Estimated by a model fitted to DFT

Task: estimate the ML-predicted r²SCAN+rVV10 result for LuS(100) with a HfMo2(100) overlayer.
Answer: work of separation 2.82 J m-2

Q: What does ML-predicted r²SCAN+rVV10 give for Ra(100) with a HoRh(110) overlayer?
A: The work of separation is 1.29 J m-2.

Task: estimate the ML-predicted r²SCAN+rVV10 result for Sr2Ta2O7(010) with a BaSrTi2O6(100) [perovskite (110)] overlayer.
Answer: work of separation 0.99 J m-2

Task: estimate the ML-predicted r²SCAN+rVV10 result for Fm-3m Al(111) on I4/mcm Nb5Ge3(101).
Answer: work of separation 2.95 J m-2

Task: estimate the ML-predicted r²SCAN+rVV10 result for TiSi2(010) (Fddd) with a ThSe(100) overlayer.
Answer: work of separation 1.79 J m-2

Task: estimate the ML-predicted r²SCAN+rVV10 result for Ta(110)/In2O3(0001) (corundum structure) (remark: this method failed a lab check: a work of adhesion's change between two substrates).
Answer: work of separation 3.63 J m-2

Q: What does ML-predicted r²SCAN+rVV10 give for PrHg(111) with a CoSi2(111) overlayer?
A: The work of separation is 2.55 J m-2.

Task: estimate the ML-predicted r²SCAN+rVV10 result for P63/mmc Ta2AlC(0001) on P-43m Cu3VS4(110) (remark: this method failed a lab check: work of separation).
Answer: work of separation 2.43 J m-2

Task: estimate the ML-predicted r²SCAN+rVV10 result for Mg2Sn(110) with a TaO2(100) overlayer (remark: this method failed a lab check: work of separation).
Answer: work of separation 1.24 J m-2

Q: What does ML-predicted r²SCAN+rVV10 give for Pbcn V2C(110) on Fm-3m NaBr(110) (remark: this method failed a lab check: work of separation)?
A: The work of separation is 0.85 J m-2.

Task: estimate the ML-predicted r²SCAN+rVV10 result for SrHfO3(001) with a LaCu2(10-11) overlayer (remark: this method failed a lab check: work of separation).
Answer: work of separation 1.4 J m-2

Q: What does ML-predicted r²SCAN+rVV10 give for Ba(110) on Li2SiO3(100) (lithium metasilicate structure) (remark: this method failed a lab check: a work of adhesion's change between two substrates)?
A: The work of separation is 0.36 J m-2.

Task: estimate the ML-predicted r²SCAN+rVV10 result for TaP(001) with a Mo3Al2C(110) overlayer.
Answer: work of separation 4.73 J m-2

Q: What does ML-predicted r²SCAN+rVV10 give for R-3c Ti2O3(01-12) on P-6m2 WN(0001)?
A: The work of separation is 3.97 J m-2.

Task: estimate the ML-predicted r²SCAN+rVV10 result for NbO(100) with a Ta2Se(001) overlayer.
Answer: work of separation 1.38 J m-2

Task: estimate the ML-predicted r²SCAN+rVV10 result for CaCd2Sb2(0001) with a MnIr(101) overlayer (remark: this method failed a lab check: work of separation).
Answer: work of separation 1.9 J m-2